Values estimated by a neural network:

When NbH5N4O4F2 (space group P-1) is calculated with ML-r²SCAN+rVV10 (remark: without LO-TO splitting), the highest zone-center phonon frequency is 3400 cm-1.
We ran ML-r²SCAN+rVV10 on LaBe2B3O8 (space group Cc) and found that its mean electron effective mass is 16 m_e.
When the (010) facet of CeFeC2 (space group Cc) is calculated with ML-r2SCAN, the work function is 2.8 eV.
When the (001) facet of Ca2Ir2Ag (space group Immm) is calculated with ML-r2SCAN, the surface energy is 0.9 J/m2.
When the (001) facet of Sc3V4 (space group I4/mmm) is calculated with ML-PBEsol, the work function is 3.1 eV.
We ran ML-r2SCAN on Cu at infinite dilution in β-Ca and found that its heat of solution from its element is 0.7 eV.
We ran ML-r2SCAN on ThGa6Se3S2N4 (space group C2/c) and found that its estimated band gap is 1.9 eV.
When a film of crystalline SiIr on HfO2 is calculated with ML-r2SCAN (remark: a learned potential made the glass; this method failed a lab check), the effective work function is 4.2 eV.